Compound & Space group & System & Functional & Remark & Result \\
\hline
tetragonal BiRh$_{2}$Al$_{2}$ & P4/mbm & - & ML-r2SCAN meta-GGA & - & estimated energy band gap 0.00 eV \\
Ba3CaO4 & Amm2 & neutral O vacancy, O-rich & ML-r2SCAN meta-GGA & - & ΔE$_{f}$ 6.05 eV \\
In$_{0.375}$Ga$_{0.625}$As$_{0.875}$Sb$_{0.125}$/InP heterojunction (substrate: InP(001)) & - & - & ML-HSE06 + spin-orbit coupling & this method failed a lab check & conduction-band offset (InP minus In$_{0.375}$Ga$_{0.625}$As$_{0.875}$Sb$_{0.125}$) 0.28 eV \\
tetragonal Ti$_{4}$CO(100) surface & I$\bar{4}$m2 & - & ML-r2SCAN meta-GGA & - & surface energy σ 1.92 J/m2 \\
monoclinic K$_{4}$Li$_{8}$GeSb$_{2}$Se$_{5}$ & Cm & - & ML-HSE06 hybrid DFT & - & estimated energy band gap 1.36 eV \\
monoclinic Hf$_{2}$SiO$_{6}$ & C2/c & - & ML-r2SCAN meta-GGA & - & m$_{h}$* 2.78 m₀ \\
Hf$_{2}$Ga on H-terminated diamond(111) & - & - & ML-r2SCAN meta-GGA & - & interfacial energy per unit area (γ$_{int}$) 0.72 J/m2 \\
orthorhombic LiFeAsO$_{4}$ & Pnma & at 300 K & ML-r²SCAN+U & - & isotopically pure κ$_{ph}$ 2.58 W m⁻¹ K⁻¹ \\